Within ML-HSE06 hybrid DFT, AlCuS4Zr in P4122 is found to have an estimated bandgap of 1.2 eV.